According to ML-r²SCAN+rVV10 with HSE06 band edges, Fm-3m Au(111) on Fd-3m La2Hf2O7(110) (remark: this method failed a lab check) has an electron Schottky barrier of 3.21 eV. At the ML-r²SCAN+rVV10 level, the (100) face of K₂In₂SnSe₆ (potassium indium tin selenide) (space group I4/mcm) shows an IP of 6.06 eV. According to ML-DFT-r2SCAN, Al₆Zn₆Ga₃Pd₂Rh₄ (space group P1) has an unscreened plasma frequency of 4.34 eV. According to ML-DFT-r2SCAN, intermetallic Mo₃Cu (space group Cmmm) has a predicted VBM–CBM gap of 0.00 eV.